Properties predicted by machine learning for known or invented materials (not simulated directly)

ML-r2SCAN with hybrid band edges predicts that the interface between Nb0.7Tm0.3O2.2 and InGaAs2 (remark: a learned potential made the glass; this method failed a lab check; 4f levels left out) has an electron tunneling barrier of 1.72 eV. ML-DFT (r2SCAN) gives TiGaPdNi (Pmmm) an enthalpy of formation of -0.52 eV/atom. ML-r2SCAN+rVV10 gives cerium(001) on a sodium tantalate (120) (orthorhombic perovskite structure) substrate (remark: this method failed a lab check) a work of separation of 1.61 J/m2. ML-DFT (r2SCAN) predicts that the AlGaN2(000-1)–rhodium dioxide interface has an interfacial energy of -3.53 J/m2. ML-r2SCAN with HSE06 band edges gives a Be atom occupying a B lattice site in Li3BN2 (P21/c, #14) (at the allowed chemical potentials that minimize its formation energy) (remark: further charges may be stable) a defect formation enthalpy with the Fermi energy at midgap of 0.96 eV. ML-hybrid DFT (HSE06) predicts that Ba2Sc2AsF7 (P1, #1) has an estimated bandgap energy of 2.74 eV. ML-r2SCAN with HSE06 band edges gives a Nb vacancy in barium niobium oxide (Ba5Nb4O15) (P-3m1, #164) (remark: further charges may be stable) an ε(+/0) − Ev of 0.95 eV. ML-hybrid DFT (HSE06) predicts that the (11-20) surface of SrInPSe (R3m) (from the bulk band edges) has an ionization energy of 4.51 eV. ML-r2SCAN+rVV10 gives Ga2GeI8 (C2/m, #12) (remark: without LO-TO splitting) a highest phonon wavenumber at q = 0 (without LO–TO splitting) of 236 cm⁻¹. ML-DFT (r2SCAN) gives a (110) slab of ruthenium arsenide (Ru2As) (Fm-3m, #225) an E_vac − EF of 4.63 eV. ML-G0W0 with spin-orbit coupling gives strontium beryllium tin oxide (SrBe4SnO7) (P63mc, #186) an estimated bandgap energy of 7.19 eV. ML-HSE06+SOC predicts that the junction between gallium arsenide and AlGaP (81.25% Al) on a (001) GaP substrate (remark: this method failed a lab check) has a band offset CBM(Al0.8125Ga0.1875P) − CBM(GaAs) of -0.43 eV. ML-r2SCAN+rVV10 predicts that potassium praseodymium zinc phosphide (KPr2Zn10P9) (P63/mmc, #194) (temperature: 300) has an isotopically pure average lattice thermal conductivity at 300 K (r2SCAN, BTE) of 2.44 W/(m K). ML-DFT (r2SCAN) gives a neutral Sn vacancy in KAlSnSb2 (P3m1) (Sn-rich) a formation energy of 1.31 eV. ML-r2SCAN with HSE06's shift gives glassy Te0.66Se0.24Ge0.1 (remark: a learned potential made the glass; this method failed a lab check) an estimated Tauc gap energy ET of 0.69 eV. ML-DFT (r2SCAN) gives a dilute V solute in C (I41/amd) a heat of solution with respect to the pure elemental solute of 3.91 eV. ML-DFT (r2SCAN) gives intermetallic Co3Pd4Be5 (P4/mmm, #123) a shear elastic modulus of 96 GPa. ML-r2SCAN+D3 gives glassy Se0.55Si0.25Ge0.2 (remark: a learned potential made the glass) an energy of formation of -0.23 eV/atom. ML-r2SCAN with HSE06 band edges predicts that Y on Ge's site in Ca2GeO4 (I4/mmm) (in the growth that favours it most) (remark: further charges may be stable) has a defect formation enthalpy with the Fermi energy at midgap of 1.41 eV. ML-hybrid DFT (HSE06) gives cesium magnesium fluoride (CsMgF3) (Pm-3m, #221) an optical dielectric constant of 2.26. ML-r2SCAN+rVV10 predicts that IrSb4Si4Se11 (P1, #1) has a shear elastic modulus of 13.9 GPa. ML-r2SCAN+rVV10 predicts that P4Ge3Sb2Te3 (R3, #146) has a K0 of 32.5 GPa. ML-DFT (r2SCAN) predicts that Pd4B3Zn2 (P-3m1, #164) has an enthalpy of formation of -0.20 eV/atom. ML-r2SCAN+rVV10 predicts that I-42d ZnSiAs2(110) on Pm-3m BaSnO3(100), fit 2 (remark: this method failed a lab check) has a work of separation of 1.21 J/m2.